Learned estimates of DFT results for real and hypothetical materials (not simulated directly):

ML-r2SCAN run on Mg15BeS16 in P2_1 finished: max. e31,f (clamped film) = 0.354 C/m2
ML-r2SCAN run on BeZnSeS in P3m1 finished: max. e31,f (clamped film) = 0.135 C/m2
ML-r²SCAN+rVV10 and r²SCAN run on Ag2HgSnS4 in Pc finished: max. e31,f (clamped film) = 0.65 C/m2
ML-r2SCAN run on Mg5Ta6InAsN16 in C2221 finished: max. e31,f (clamped film) = 0.84 C/m2